Task: estimate the ML-r2SCAN with HSE06's shift result for amorphous silicon phosphorus sodium aluminum oxide (Si0.46P0.31Na0.13Al0.1O1.91) (remark: a learned potential made the glass; this method failed a lab check).
Answer: predicted Tauc band gap 7.33 eV

Task: estimate the ML-r²SCAN result for the crystalline Mo3Os/a-HfO2 interface (remark: a learned potential made the glass; this method failed a lab check).
Answer: eWF 4.10 eV